Machine-learning estimates for known or invented materials

| crystal | space group | system | theory | remark | result |
|---|---|---|---|---|---|
| Al₂Po₂S | I4₁md | point defect V_Po | ML-r2SCAN+rVV10 with HSE06 band edges | further charges may be stable | acceptor ionization energy (0/−1) 1.50 eV |
| In0.75Ga0.25As0.75P0.25/InAs on GaAs(001) | - | - | ML-HSE06 with spin–orbit coupling | this method failed a lab check | barrier height for electrons going from In₀.₇₅Ga₀.₂₅As₀.₇₅P₀.₂₅ to InAs -0.19 eV |
| Ag4GaAlTa2O10 | Pmc21 | (010) surface | ML-r2SCAN | - | VBM depth below vacuum 5.88 eV |
| amorphous Ti₀.₉Ta₀.₁O₁.₇₆N₀.₂ on an InAlAs₂ substrate | - | - | ML-r2SCAN with hybrid band edges | a learned potential made the glass; this method failed a lab check | barrier height for electrons going from InAlAs₂ to Ti₀.₉Ta₀.₁O₁.₇₆N₀.₂ 0.30 eV |
| monoclinic MoO₂(010)/ZnAl₂O₄(110) interface | - | - | ML-r2SCAN+rVV10 with HSE06 band edges | this method failed a lab check | n-type Schottky barrier height 2.92 eV |
| non-crystalline germanium-silicon-tellurium-selenium (16 at.% Ge, 12 at.% Si, 23 at.% Te and 49 at.% Se) | - | - | ML-r2SCAN+D3 | a learned potential made the glass | per-atom formation energy -0.17 eV atom⁻¹ |
| LuScNbAl₂VGe₂ | P3m1 | - | ML-r2SCAN | - | bulk modulus B0 109 GPa |
| Ti2As3Mn3 | P-4m2 | (210) surface | ML-r2SCAN | - | electron work function 4.21 eV |
| KBaSbO4 | I4mm | (105) surface, from the bulk band edges | ML-HSE06 | - | VBM depth below vacuum 5.90 eV |
| BaSrPd₁₀ | R32 | - | ML-r2SCAN | - | G-modulus 38.5 GPa |
| Y₃O₄ | I4̄3d | Y–O exchange defect, charge: 0 | ML-r2SCAN+rVV10 | - | energy cost of swapping two nearby atoms 7.55 eV |
| ScCu/diamond(111) interface | - | - | ML-r2SCAN | - | interface energy E_int 2.04 J/m² |